{"formula": "In0.1875Ga0.8125N/In0.125Al0.3125Ga0.5625N on AlN(10−10)", "xc": "ML-HSE06 + SOC", "remark": "this method failed a lab check", "conduction band offset of In0.125Al0.3125Ga0.5625N with respect to In0.1875Ga0.8125N [eV]": 0.48}